Surrogate-model predictions

silicon, Pd_Si-O_i pair; surrogate HSE06; pair binding energy at total charge 0 0.57 eV
cassiterite (SnO2), F replacing an O atom next to a Ni interstitial; surrogate HSE06; binding energy (attraction positive) for F_O(+1) + Ni_i(0) → F_O–Ni_i(+1) 0.27 eV
c-In2O3, nearest-neighbour configuration of one C atom in place of a host In atom and substitutional Zr on the In site; surrogate HSE06; binding energy (positive if they attract) (Fermi level at mid-gap) 0.18 eV
litharge-type SnO, P on O's site next to a vacancy of Sn; estimated HSE06; binding energy for all-neutral constituents 1.65 eV
4H-SiC in P63mc, H_i interstitial beside interstitial Cu; ML-HSE06; neutral complex dissociation energy 2.71 eV
α-Al2O3 in R-3c, Ca on Al's site next to Ga on O's site; estimated HSE06; binding energy (positive if they attract) (Ca_Al(0) + Ga_O(+5) → Ca_Al–Ga_O(+5)) 2.86 eV
HfO2 in Pca21, B on Hf's site next to Fe on Hf's site; estimated HSE06; pair binding energy (B_Hf(+2) + Fe_Hf(+1) → B_Hf–Fe_Hf(+3)) 0.31 eV
wurtzite ZnO, nearest-neighbor pair of Te substituting for O and P in place of one O atom; surrogate HSE06; pair binding energy at total charge -1 0.21 eV
zinc-blende GaAs in F-43m, extra H atom between lattice sites and Cr at an interstitial site on neighbouring sites; ML-predicted HSE06; pair binding energy (Cr_i(+1) + H_i(-1) → Cr_i–H_i(0)) 1.18 eV
anatase TiO2 in I41/amd, Ni on Ti's site next to Y on Ti's site; ML-estimated HSE06; defect-pair binding energy for Ni_Ti(0) + Y_Ti(-1) → Ni_Ti–Y_Ti(-1) 0.17 eV
zinc-blende SiGe in F-43m, Ba on Si's site next to interstitial vanadium (V, which isn't a vacancy), an ordered alloy; ML-estimated HSE06; pairing energy for ($\mathrm{Ba_{Si}}$-$\mathrm{vanadium_{i}}$)[2+] formed from $\mathrm{Ba_{Si}}$[0] + $\mathrm{vanadium_{i}}$[2+] (positive means attraction) 0.77 eV
bulk 2H-WSe2, F on Se's site next to O on Se's site; estimated HSE06; E_B (neutral) 0.37 eV
h-BN in P63/mmc, Hf on B's site next to O on N's site; estimated HSE06; charge-conserving binding energy for Hf_B(-1) + O_N(+1) → Hf_B–O_N(0) 3.24 eV
monoclinic Ga2O3, complex of substitutional Al on the Ga sublattice and an extra, interstitial N atom; ML-HSE06; binding energy with the Fermi level at the conduction band's bottom 0.14 eV
CuAu-I ordered InGaAs2, Na_In-F_i complex, an ordered alloy; ML-HSE06; binding energy (positive if they attract) (Na_In(-1) + F_i(+1) → Na_In–F_i(0)) 1.04 eV
α-GaN, Mn on the Ga site next to P at a N site; estimated HSE06; reaction energy gain for Mn_Ga(+1) + P_N(0) → Mn_Ga–P_N(+1) 0.81 eV